Values estimated by a neural network for materials that may not exist (not first-principles results):

* Eu5YNi2Ge3Au2 (space group #174): ML-r²SCAN widest phonon gap 9 cm-1
* Cs2Ca(TeO3)2 (space group R-3m), at 300 K: ML-r²SCAN heat capacity weighted anharmonic linewidth percent of frequency 4.47
* Ba3Ga2Si4 (space group #12): ML-r²SCAN reflectance (650 nm) 37.4 %
* Cs2Al(TaO3)5 (space group #152): ML-r²SCAN distance to the next valence band 0.003 eV
* Y3Fe4Sb (space group #166): ML-r²SCAN resistivity times mean free path 27.6 ×10⁻¹⁶ Ω m²
* NbAl7 (space group #225): ML-r²SCAN sunlight absorbed by an opaque piece 24.3 %
* YAg3 (space group #166): ML-r²SCAN interband ε2 (1 eV) 37.3
* BaMg17Mn2Pt5 (space group #22): ML-r²SCAN daylight through a 10 nm film 30.0 %